Na3HgF6 (space group R3); ML-r²SCAN; ħω_p: 0.53 eV
Zn2Si2SbP3 (space group Pm-3), C_Sb center, at the defect's most favorable μ limit; ML-r2SCAN with HSE06 band edges (remark: further charges may be stable); energy of defect formation with the Fermi level at the gap centre: 1.85 eV
As3VO6 (space group R-3), (0001) surface; ML-r2SCAN+U; γ_surf: 0.09 J m-2
Tl2Si2Se5 (space group Cmcm); ML-r²SCAN (remark: without LO-TO splitting); highest-frequency Γ mode without LO–TO splitting: 487 cm-1
orthorhombic SrZrO3 (space group Pnma), O_i center; ML-r2SCAN with HSE06 band edges (remark: further charges may be stable); trap level Et − Ev (0/1+): 0.89 eV
Sn7P16Se6S11 (space group P42/nmc); ML-HSE; predicted Eg: 1.56 eV
PdV2 (211) surface (space group I4/mcm); ML-r²SCAN; γ_surf: 2.07 J m-2
CaLaGa3O7 (10-1) surface (space group P21), from the bulk band edges; ML-r²SCAN; ionization energy: 7.01 eV
GaSi4As (space group P63mc), Sn on Ga's site; ML-r2SCAN+rVV10 with HSE06 band edges (remark: further charges may be stable); trap level Et − Ev (0/1+): 1.07 eV
V/ZnTe(110) interface; ML-r²SCAN; interfacial energy γ: 0.90 J m-2
Pb(100)/1L-ZrNCl contact; ML-r2SCAN+rVV10 with HSE06 band edges (remark: this method failed a lab check); electron Schottky barrier: 0.17 eV
Ca3GeS (2-1-12) surface (space group P-31m); ML-r2SCAN+rVV10; γ_surf: 0.76 J m-2
Y8CuP5S3 (space group P63/mmc); ML-r²SCAN; elastic shear modulus: 58 GPa
CoY/amorphous Al2O3 interface; ML-r²SCAN (remark: a learned potential made the glass; this method failed a lab check); effective metal work function: 3.29 eV
YBS3 (space group Pna21); ML-HSE; optical permittivity ε_opt: 5.52
InYS4 (101) surface (space group P4/nbm); ML-r2SCAN+rVV10; γ_surf: 0.63 J m-2
LuFe2CrO6 (space group P1); ML-r2SCAN+U; CBM effective mass: 5.8 m_0
amorphous Hf49Te47Zr4 oxynitride with 58% N; ML-r²SCAN (remark: a learned potential made the glass); dielectric constant κ (static): 23.5
CsNa4LiTl2O6 (space group I-4), at 300 K; ML-r²SCAN; κ_lat without phonon-isotope scattering: 1.42 W/m·K
In0.9375Ga0.0625As0.9375Sb0.0625–Al0.875Ga0.125As0.1875Sb0.8125 heterointerface, strained to In0.0625Al0.9375Sb (001); ML-HSE06+SOC (remark: this method failed a lab check); valence band lineup (In0.9375Ga0.0625As0.9375Sb0.0625 measured from Al0.875Ga0.125As0.1875Sb0.8125): -0.07 eV
Zn2InAlS5 (space group P3m1), V_In center, at the defect's most favorable μ limit; ML-r2SCAN with HSE06 band edges (remark: further charges may be stable); energy of defect formation with the Fermi level at the gap centre: 1.89 eV
In2AlAsP2 (space group Cc), V_As center; ML-DD-RSH-CAM (remark: further charges may be stable); trap level Et − Ev (0/1+): 1.09 eV
GdF3 (space group R-3c), S_F center, at the defect's most favorable μ limit; ML-r2SCAN with HSE06 band edges (remark: further charges may be stable); energy of defect formation with the Fermi level at the gap centre: 2.32 eV
anti-Ruddlesden–Popper Ca4Bi2O, O_Bi center; ML-r2SCAN+rVV10 with HSE06 band edges (remark: further charges may be stable); trap level Et − Ev (0/1+): 1.09 eV